Machine-learning estimates, not calculations

Formula	Theory	Remark	Result
MgAg (100) [Pm-3m] deposited on CuAl₂ (110) [I4/mcm]	ML-predicted r2SCAN+rVV10	-	work of interfacial separation 2.1 J m⁻²
Hf₂S (10-10) [P6₃/mmc] deposited on Li₂S (111) [Fm-3m]	ML-predicted r2SCAN+rVV10	this method failed a lab check: work of separation	work of interfacial separation 0.5 J m⁻²
Pt₂Si (100) [I4/mmm] deposited on PtSi (101) [Pnma]	ML-predicted r2SCAN+rVV10	-	work of interfacial separation 2.7 J m⁻²
TaP (103) [I4₁md] deposited on Rb₂S (110) [Fm-3m]	ML-predicted r2SCAN+rVV10	this method failed a lab check: work of separation	work of interfacial separation 0.7 J m⁻²
Bi₂Al₄O₉ (001) [Pbam] deposited on Ga₂AsP (001) [P-4m2] [zincblende (100)]	ML-predicted r2SCAN+rVV10	-	work of interfacial separation 1.1 J m⁻²
P63/mmc Ti2GaC(0001) on I4/mmm TiGa3(112)	ML-predicted r2SCAN+rVV10	-	work of interfacial separation 3.9 J m⁻²
Cs (110) [Im-3m] deposited on BaO (100) [Fm-3m]	ML-predicted r2SCAN+rVV10	this method failed a lab check: work of separation	work of interfacial separation 0.2 J m⁻²
NaI (100) [Fm-3m] deposited on BN (100) [F-43m]	ML-predicted r2SCAN+rVV10	-	work of interfacial separation 0.3 J m⁻²
Fm-3m NbN(100) on R-3m Tl2O(0001)	ML-predicted r2SCAN+rVV10	this method failed a lab check: work of separation	work of interfacial separation 0.9 J m⁻²
Fm-3m LiF(100) on Pnnm FeP2(101)	ML-predicted r2SCAN+rVV10	-	work of interfacial separation 0.4 J m⁻²
Co₂MnGa (100) [Fm-3m] deposited on Cu₃TaSe₄ (100) [P-43m]	ML-predicted r2SCAN+rVV10	this method failed a lab check: work of separation	work of interfacial separation 1.7 J m⁻²
Ir(111) on SiO2(111) (α-cristobalite structure)	ML-predicted r2SCAN+rVV10	this method failed a lab check: a work of adhesion's change between two substrates	work of separation (WoS) 0.8 J m⁻²
Al₂TiO₅ (010) [Cmcm] deposited on CsF (110) [Fm-3m]	ML-predicted r2SCAN+rVV10	-	work of interfacial separation 1 J m⁻²
Ba₃SnO (100) [Pm-3m] deposited on BaAgP (10-10) [P6₃/mmc]	ML-predicted r2SCAN+rVV10	this method failed a lab check: work of separation	work of interfacial separation 1 J m⁻²
NbFeSb (110) [F-43m] deposited on CaSb₂O₆ (10-11) [P-31m]	ML-predicted r2SCAN+rVV10	-	work of interfacial separation 2.1 J m⁻²
I4/mmm Bi2O2Se(101) on F-43m ZnS(111)A	ML-predicted r2SCAN+rVV10	-	work of interfacial separation 0.6 J m⁻²
Y (0001)/RuSi (110) (caesium chloride type) interface	ML-predicted r2SCAN+rVV10	this method has passed no lab check, and failed one on pairs that react	work of separation (WoS) 3.1 J m⁻²
YSi (010) [Cmcm] deposited on FeNi₃ (111) [Pm-3m]	ML-predicted r2SCAN+rVV10	-	work of interfacial separation 2.7 J m⁻²
Au (111) [Fm-3m] deposited on Hf₃AlN (010) [Cmcm]	ML-predicted r2SCAN+rVV10	-	work of interfacial separation 4.2 J m⁻²
RuSb₂ (110) [Pnnm] deposited on InSb (110) [F-43m]	ML-predicted r2SCAN+rVV10	-	work of interfacial separation 0.7 J m⁻²
Ti (10-11) [P6₃/mmc] deposited on LuRh₂ (110) [Fd-3m]	ML-predicted r2SCAN+rVV10	-	work of interfacial separation 5 J m⁻²
P-6m2 WC(10-11) on P63/mmc AuSn(0001)	ML-predicted r2SCAN+rVV10	-	work of interfacial separation 3 J m⁻²
Lu (10-10) [P6₃/mmc] deposited on YH₂ (110) [Fm-3m]	ML-predicted r2SCAN+rVV10	-	work of interfacial separation 2.5 J m⁻²
Os(0001) on WO3(010) (monoclinic tungsten trioxide structure)	ML-predicted r2SCAN+rVV10	this method failed a lab check: a work of adhesion's change between two substrates	work of separation (WoS) 0.9 J m⁻²
AlInP₂ (100) [P-4m2] [zincblende (110)] deposited on InS (100) [Pnnm]	ML-predicted r2SCAN+rVV10	-	work of interfacial separation 1.1 J m⁻²
P-4m2 InGaP2(100) [zincblende (110)] on R-3m KLaTe2(11-20)	ML-predicted r2SCAN+rVV10	-	work of interfacial separation 0.6 J m⁻²
Pmmn Cu3Sn(100) on Pm-3m ScPt3(111)	ML-predicted r2SCAN+rVV10	-	work of interfacial separation 3.5 J m⁻²
W (110) [Im-3m] deposited on BaTiSi₃O₉ (0001) [P-6c2]	ML-predicted r2SCAN+rVV10	this method failed a lab check: work of separation	work of interfacial separation 2 J m⁻²
FeCo (110) [Pm-3m] deposited on LaCuO₃ (01-12) [R-3c]	ML-predicted r2SCAN+rVV10	-	work of interfacial separation 4.2 J m⁻²
CuCl (110) [F-43m] deposited on RbN₃ (101) [I4/mcm]	ML-predicted r2SCAN+rVV10	-	work of interfacial separation 0.4 J m⁻²
Ta₂C (01-11) [P-3m1] deposited on Ta (111) [Im-3m]	ML-predicted r2SCAN+rVV10	-	work of interfacial separation 4.1 J m⁻²
VTc (111) [Pm-3m] deposited on Cu₂GeTe₃ (121) [Imm2]	ML-predicted r2SCAN+rVV10	-	work of interfacial separation 3.2 J m⁻²